# Properties predicted by machine learning for known or invented materials (not simulated directly)

[ML-hybrid DFT (HSE06)] C18H16SeN14O2(2-10) surface (space group P-1), from the bulk band edges: IP = 6.30 eV
[ML-hybrid DFT (HSE06)] Cd2MgO3(010) surface (space group Cc), from the bulk band edges: IP = 6.58 eV
[ML-hybrid DFT (HSE06)] NaB13C2(011) surface (space group Imma), from the bulk band edges: IP = 5.31 eV
[ML-hybrid DFT (HSE06)] GdMoO4Br (space group C2/m), (31-2) surface, from the bulk band edges: IP = 7.73 eV
[ML-r2SCAN+U] FeYGe2O7(100) surface (space group P21/c), from the bulk band edges: IP = 8.00 eV
[ML-DFT (r2SCAN)] V2O5 (space group C2/m), (311) surface, from the bulk band edges: IP = 8.63 eV
[ML-hybrid DFT (HSE06)] Ho3PrS6(30-1) surface (space group P21/m), from the bulk band edges (remark: 4f levels left out): IP = 6.73 eV
[ML-hybrid DFT (HSE06)] Mg(H2PO3)2·H2O(001) surface (space group P-1), from the bulk band edges: IP = 8.56 eV
[ML-r2SCAN+U] TiPdNi2O6(02-21) surface (space group R3), from the bulk band edges: IP = 6.74 eV
[ML-hybrid DFT (HSE06)] Co3B7O13Br (space group F222), (010) surface, from the bulk band edges: IP = 7.88 eV
[ML-hybrid DFT (HSE06)] BiLiP2O7(100) surface (space group P21), from the bulk band edges: IP = 8.02 eV
[ML-hybrid DFT (HSE06)] C2HN3 (space group Cmc21), (100) surface, from the bulk band edges: IP = 8.09 eV
[ML-hybrid DFT (HSE06)] B5H10N7NaO2 (space group P-1), (011) surface, from the bulk band edges: IP = 6.55 eV
[ML-DFT (r2SCAN)] VInO4(001) surface (space group I41/a), from the bulk band edges: IP = 8.03 eV
[ML-hybrid DFT (HSE06)] GaLaO3(011) surface (space group Pnma), from the bulk band edges: IP = 6.56 eV
[ML-hybrid DFT (HSE06)] Mn9As2Se6 (space group Pmm2), (110) surface, from the bulk band edges: IP = 5.52 eV
[ML-hybrid DFT (HSE06)] PdK2FrF5(101) surface (space group P4/mbm), from the bulk band edges: IP = 6.71 eV
[ML-r2SCAN+rVV10] CsBi2VO6 (space group P-1), (001) surface, from the bulk band edges: IP = 5.27 eV
[ML-hybrid DFT (HSE06)] Be8K6O11(10-1) surface (space group P-1), from the bulk band edges: IP = 4.10 eV
[ML-hybrid DFT (HSE06)] ordered Hf0.25Ti0.75O2(01-1) surface (space group P-1), from the bulk band edges: IP = 8.21 eV
[ML-r2SCAN+U] Ba2Mn2SnO8 (space group C2/m), (31-1) surface, from the bulk band edges: IP = 5.60 eV
[ML-hybrid DFT (HSE06)] SnHgCl4(10-1) surface (space group C2/c), from the bulk band edges: IP = 6.94 eV
[ML-r2SCAN+rVV10] Zn4Al4P2S17(010) surface (space group Pc), from the bulk band edges: IP = 6.39 eV
[ML-hybrid DFT (HSE06)] PbGeO3(221) surface (space group Pm-3m), from the bulk band edges: IP = 6.38 eV
[ML-hybrid DFT (HSE06)] Au3Sm3Sb4(100) surface (space group I-43d), from the bulk band edges (remark: 4f levels left out): IP = 4.64 eV
[ML-DFT (r2SCAN)] InNaP2O7(100) surface (space group P21/c), from the bulk band edges: IP = 7.82 eV
[ML-hybrid DFT (HSE06)] TlKCl4(110) surface (space group Pnna), from the bulk band edges: IP = 8.50 eV
[ML-hybrid DFT (HSE06)] Cu2SiSe3(010) surface (space group Cc), from the bulk band edges: IP = 5.56 eV
[ML-DFT (r2SCAN)] TaAlO4(110) surface (space group I41md), from the bulk band edges: IP = 7.89 eV
[ML-hybrid DFT (HSE06)] BaLi2O2(112) surface (space group C2/m), from the bulk band edges: IP = 4.57 eV
[ML-DFT (r2SCAN)] Nd3PrS6(001) surface (space group P21/m), from the bulk band edges (remark: 4f levels left out): IP = 5.12 eV
[ML-DFT (r2SCAN)] PbCoNb(100) surface (space group F-43m), from the bulk band edges: IP = 4.24 eV